Machine-learning estimates, not calculations

1. fcc Al(100) on top of CsCl-type TbZn(111): ML-estimated r2SCAN+rVV10 ideal work of separation (W_sep) 2.28 J/m²
2. bcc Na(111) on top of fcc Ag(100): ML-estimated r2SCAN+rVV10 ideal work of separation (W_sep) 1.12 J/m²
3. trigonal Co₂AlSi₂(01-11) on top of tetragonal BaSrTi₂O₆(100) [perovskite (110)]: ML-estimated r2SCAN+rVV10 (remark: this method failed a lab check: work of separation) ideal work of separation (W_sep) 1.34 J/m²
4. P4/nmm WO3(001) on Pnma SrHfO3(101): ML-estimated r2SCAN+rVV10 ideal work of separation (W_sep) 0.54 J/m²
5. P4/mmm MnPt(001) on P63/mmc AuSn(10-10): ML-estimated r2SCAN+rVV10 ideal work of separation (W_sep) 2.44 J/m²
6. hexagonal Ti(10-10) on top of tetragonal TiSb₂(110): ML-estimated r2SCAN+rVV10 ideal work of separation (W_sep) 3.28 J/m²
7. fcc Cu(110) on top of hexagonal Sr(0001): ML-estimated r2SCAN+rVV10 ideal work of separation (W_sep) 2.22 J/m²
8. body-centered tetragonal In(001) on top of tetragonal Sn(101): ML-estimated r2SCAN+rVV10 ideal work of separation (W_sep) 0.97 J/m²
9. Ni₂Si(210) (Co2Si type) covered by Pt(111): ML-estimated r2SCAN+rVV10 (remark: this method has passed no lab check, and failed one on pairs that react) separation work 4.21 J/m²
10. LaAlO₃(10−10) (rhombohedral perovskite type) covered by Be(0001): ML-estimated r2SCAN+rVV10 (remark: this method failed a lab check: a work of adhesion's change between two substrates) separation work 1.08 J/m²
11. tetragonal AgLaOS(001) on top of tetragonal Cu₂ZnSiTe₄(110): ML-estimated r2SCAN+rVV10 ideal work of separation (W_sep) 1.12 J/m²
12. hexagonal ZrB₂(10-11) on top of TiO₂(110) (P4₂/mnm): ML-estimated r2SCAN+rVV10 (remark: this method failed a lab check: work of separation) ideal work of separation (W_sep) 1.55 J/m²
13. C(111) (diamond structure) covered by Nb(110): ML-estimated r2SCAN+rVV10 (remark: this method failed its lab check) separation work 2.98 J/m²
14. C15 NdMg₂(111) on top of rhombohedral LaAlO₃(0001): ML-estimated r2SCAN+rVV10 (remark: this method failed a lab check: work of separation) ideal work of separation (W_sep) 1.43 J/m²
15. tetragonal NbAs(001) on top of rhombohedral RbHoS₂(0001): ML-estimated r2SCAN+rVV10 (remark: this method failed a lab check: work of separation) ideal work of separation (W_sep) 0.28 J/m²
16. cubic TiRu(100) on top of tetragonal PtS(110): ML-estimated r2SCAN+rVV10 (remark: this method failed a lab check: work of separation) ideal work of separation (W_sep) 4.3 J/m²
17. WC-type ZrTe(11-20) on top of chalcopyrite AgInTe₂(001): ML-estimated r2SCAN+rVV10 (remark: this method failed a lab check: work of separation) ideal work of separation (W_sep) 1.4 J/m²
18. CsCl-type LiTl(111) on top of hexagonal YCu₅(0001): ML-estimated r2SCAN+rVV10 ideal work of separation (W_sep) 2.31 J/m²
19. monoclinic TaON(11-1) on top of tetragonal HgCdTe₂(001) [zincblende (100)]: ML-estimated r2SCAN+rVV10 ideal work of separation (W_sep) 0.37 J/m²
20. tetragonal FeGa₃(101) on top of tetragonal CdZnTe₂(100) [zincblende (110)]: ML-estimated r2SCAN+rVV10 ideal work of separation (W_sep) 1.22 J/m²
21. cubic TiC(100) on top of cubic Tl₂PtCl₆(100): ML-estimated r2SCAN+rVV10 (remark: this method failed a lab check: work of separation) ideal work of separation (W_sep) 0.38 J/m²
22. Li(110) on B-ended ZrB2(0001) (aluminium diboride structure): ML-estimated r2SCAN+rVV10 (remark: this method has passed no lab check, and failed one on pairs that react) separation work 4.38 J/m²
23. tetragonal Zr₃Te(100) on top of orthorhombic HfSi₂(010): ML-estimated r2SCAN+rVV10 ideal work of separation (W_sep) 3.51 J/m²
24. Pm-3m YB6(111) on I41/amd Sn(101): ML-estimated r2SCAN+rVV10 ideal work of separation (W_sep) 0.99 J/m²
25. β-W(110) on top of orthorhombic Si₂N₂O(110): ML-estimated r2SCAN+rVV10 (remark: this method failed a lab check: work of separation) ideal work of separation (W_sep) 2.72 J/m²
26. fcc Co(100) on top of kagome CoSn(10-10): ML-estimated r2SCAN+rVV10 ideal work of separation (W_sep) 3.09 J/m²
27. trigonal HfTe₂(0001) on top of orthorhombic BaCO₃(100): ML-estimated r2SCAN+rVV10 (remark: this method failed a lab check: work of separation) ideal work of separation (W_sep) 0.28 J/m²
28. Na₂O(110) (antifluorite type) covered by Rh(111): ML-estimated r2SCAN+rVV10 (remark: this method failed a lab check: a work of adhesion's change between two substrates) separation work 1.42 J/m²
29. cubic LaSb(100) on top of tetragonal Ta₄N₅(001): ML-estimated r2SCAN+rVV10 ideal work of separation (W_sep) 1.69 J/m²
30. hexagonal Tc(0001) on top of cubic MgTe₂(110): ML-estimated r2SCAN+rVV10 (remark: this method failed a lab check: work of separation) ideal work of separation (W_sep) 2.07 J/m²
31. P63/mmc Sm(0001) on Cmcm YGe(001): ML-estimated r2SCAN+rVV10 ideal work of separation (W_sep) 2 J/m²
32. rhombohedral SrSn₂As₂(0001) on top of tetragonal NbPd₃(101): ML-estimated r2SCAN+rVV10 ideal work of separation (W_sep) 2.44 J/m²